Surrogate-model predictions

Task: estimate the ML-predicted r2SCAN+rVV10 result for P63/mmc Pm(0001) on Pnnm CrB4(001).
Answer: ideal work of separation 3.43 J m⁻²

Task: estimate the ML-predicted r2SCAN+rVV10 result for a film of K(100) [Im-3m] on BiOBr(001) [P4/nmm] (remark: this method failed a lab check: work of separation).
Answer: ideal work of separation 0.62 J m⁻²

Task: estimate the ML-predicted r2SCAN+rVV10 result for a film of ZnO(11-20) [P6_3mc] on KH(110) [Fm-3m].
Answer: ideal work of separation 1.28 J m⁻²

Task: estimate the ML-predicted r2SCAN+rVV10 result for a film of YH2(110) [Fm-3m] on C(0001) [P6_3/mmc].
Answer: ideal work of separation 1.02 J m⁻²

Q: What does ML-predicted r2SCAN+rVV10 give for a film of ScF3(110) [Pm-3m] on SrTiO3(110) [Pm-3m]?
A: The ideal work of separation is 2.3 J m⁻².

Task: estimate the ML-predicted r2SCAN+rVV10 result for a film of InAs(111)A [F-43m] on Cr2O3(0001) [R-3c].
Answer: ideal work of separation 0.98 J m⁻²

Q: What does ML-predicted r2SCAN+rVV10 give for Ni(001) on a N-terminated MoN(11−20) substrate (remark: this method has passed no lab check, and failed one on pairs that react)?
A: The ideal work of separation is 2.66 J m⁻².

Q: What does ML-predicted r2SCAN+rVV10 give for a film of AlSb(100) [F-43m] on AlInAs2(100) [P-4m2] [zincblende (110)]?
A: The ideal work of separation is 1.34 J m⁻².

Task: estimate the ML-predicted r2SCAN+rVV10 result for Ta(110) on ReB2(10−10) (rhenium diboride structure) (remark: this method has passed no lab check, and failed one on pairs that react).
Answer: ideal work of separation 5.98 J m⁻²

Q: What does ML-predicted r2SCAN+rVV10 give for a film of SrTiO3(100) [Pm-3m] on Cs2TeBr6(100) [Fm-3m]?
A: The ideal work of separation is 0.23 J m⁻².

Q: What does ML-predicted r2SCAN+rVV10 give for P6/mmm NbB2(10-11) on P63/mmc Ti(0001)?
A: The ideal work of separation is 4.38 J m⁻².

Task: estimate the ML-predicted r2SCAN+rVV10 result for a film of NdPt2(110) [Fd-3m] on YSi2(001) [I4_1/amd].
Answer: ideal work of separation 3.36 J m⁻²

Q: What does ML-predicted r2SCAN+rVV10 give for a film of Ru7B3(10-10) [P6_3mc] on Zr2InN(0001) [P6_3/mmc]?
A: The ideal work of separation is 5.38 J m⁻².

Q: What does ML-predicted r2SCAN+rVV10 give for a film of Ca3SiO(110) [Pnma] on CeO2(111) [Fm-3m]?
A: The ideal work of separation is 1.5 J m⁻².

Task: estimate the ML-predicted r2SCAN+rVV10 result for P41212 SiO2(100) on P42/mnm Bi2MgO6(110).
Answer: ideal work of separation 2.7 J m⁻²

Q: What does ML-predicted r2SCAN+rVV10 give for a film of ScPd3(110) [Pm-3m] on Ta2Se(001) [P4/nmm]?
A: The ideal work of separation is 1.46 J m⁻².